Surrogate-model predictions

Within ML-predicted HSE06, O occupying one C site and an extra K atom between lattice sites on neighbouring sites in cubic diamond (C) is found to have a neutral-state association energy of 4.63 eV.
Within ML-estimated HSE06, the 1NN complex of Fe substituting for Sn with a single C interstitial in litharge-type SnO is found to have a binding energy (positive if they attract) (Fe_Sn(0) + C_i(0) → Fe_Sn–C_i(0)) of 0.66 eV.
C on Zr's site next to Ga on Zr's site in monoclinic ZrO2 (space group P21/c) was studied in ML-estimated HSE06 (remark: shallow levels aren't counted), where its 0/-1 level relative to the VBM equals 1.08 eV.
A single Sr atom replacing Mg directly beside interstitial H in B1 MgO was studied in surrogate HSE06, where its binding energy for Sr_Mg(0) + H_i(-1) → Sr_Mg–H_i(-1) equals 0.33 eV.